crystal	symmetry	theory	bare conduction-electron plasma energy Ep [eV]
orthorhombic DyGa	Pbcm	ML-r2SCAN	2.25
orthorhombic ZrNbGa4	Cmcm	ML-r2SCAN	3.58
cubic Mo3PtSn	P213	ML-r2SCAN	2.82
tetragonal Ba2CuAl4Ge3	P-4m2	ML-r2SCAN	3.50
tetragonal LaAl12	I4/mmm	ML-r2SCAN	6.77
triclinic CrNb2Te6	P-1	ML-r2SCAN+rVV10	1.77
orthorhombic Ba3Zn8Ni3	Immm	ML-r2SCAN	3.37
orthorhombic CaCo6Sn6	Immm	ML-r2SCAN	2.46
orthorhombic ScMnGe	Pmma	ML-r2SCAN	1.93
tetragonal HfRh2Pd	P4/mmm	ML-r2SCAN	5.46
tetragonal In5SnBi	P4/mmm	ML-r2SCAN	7.22
LaPtCuGa5	Cm	ML-r2SCAN	4.65
monoclinic CaPt3In2	C2/m	ML-r2SCAN	3.96
orthorhombic AgNiZn3	Pnma	ML-r2SCAN	6.02
tetragonal SrRh4As2	P42/mnm	ML-r2SCAN	3.93
orthorhombic SiIrTe4	Pmn21	ML-r2SCAN+rVV10	2.82